# Approximate values from a learned model for materials that may not exist (not calculations)

triclinic strontium sulfide Sr₂S₃ in #2
functional: ML-r2SCAN+rVV10
shear modulus: 20.2 GPa

tetragonal lanthanum rhodium arsenide LaRh₄As₃(001) surface in #123
functional: ML-r2SCAN+rVV10
surface energy γ: 1.14 J/m2

tetragonal intermetallic CaMnSn(101) surface in #129, from the bulk band edges
functional: ML-HSE06
ionization potential (IP): 3.24 eV

tetragonal NaLi₂AsS₄(001) surface in #121
functional: ML-r2SCAN
ionization potential (IP): 6.08 eV

trigonal Ba₂MnPoO₆ in #164
functional: ML-r2SCAN+U
predicted E_gap: 1.25 eV

tetragonal BaEuAg₂S₂F₂ in #99
functional: ML-r2SCAN
bare plasma frequency ω_pl: 0.63 eV

SrTe(100) [Fm-3m] grown on HfO₂(101) [P4₂/nmc], lattice match 3
functional: ML-r2SCAN+rVV10 with HSE06 band edges
barrier height for holes going from SrTe to HfO₂: 3.43 eV

Sc₂O₂S(0001) [P6₃/mmc] grown on BaF₂(110) [Fm-3m]
functional: ML-r2SCAN+rVV10 with HSE06 band edges
barrier height for holes going from Sc₂O₂S to BaF₂: 4.26 eV

hexagonal scandium gold phosphide ScAuP(10-11) surface in #187
functional: ML-RPBE
E_ad of N using RPBE: -0.16 eV

K₂PtS₂(001) [Immm] grown on Ba₃MgNb₂O₉(01-11) [P-3m1]
functional: ML-r2SCAN+rVV10 with HSE06 band edges
barrier height for holes going from K₂PtS₂ to Ba₃MgNb₂O₉: 2.32 eV

SiGe(110) [F-43m] on an In₂S₃(001) [I4₁/amd] substrate
functional: ML-r2SCAN+rVV10
remark: this method failed a lab check
work of separation (WoS): 1.27 J/m2

(HfO₂)₀.₈₃(B₂O₃)₀.₁₇ glass
functional: ML-r2SCAN with HSE06's shift
remark: a learned potential made the glass; this method failed a lab check
predicted Tauc gap: 5.66 eV